Approximate values from a learned model (not calculations):

BaNiIr (Imma), (011) surface by ML-r2SCAN -> work function 2.11 eV
hexagonal SrPd₅(101̄0)/cubic MgAl₂O₄(111) stack by ML-r2SCAN+rVV10 (remark: this method failed a lab check) -> work of separation 2.79 J/m²
orthorhombic TcFe₂B (Cmcm), Va(Fe)⁰ center, Fe-rich chemical potentials by ML-r2SCAN -> defect formation energy 1.92 eV
tetragonal Fr₄Mn₈Fe₃AlO₁₆ (P4̄m2) by ML-HSE06 -> energy of formation -1.89 eV per atom
orthorhombic SrScZr₂N₄ (Imma) by ML-r2SCAN -> shear modulus 141 GPa
hexagonal Mg₅CuPb₃ (112̄2) surface (P6₃/mcm) by ML-PBEsol -> work function 3.90 eV
non-crystalline lanthanum silicon titanium oxide (La₀.₅₉Si₀.₃₃Ti₀.₀₈O₁.₇₀₅) by ML-HSE06 (remark: a learned potential made the glass) -> predicted gap with tail states 5.13 eV
BaPSe₃ homobilayer by ML-r2SCAN+rVV10 (remark: this method failed a lab check) -> work of separation 0.252 J/m²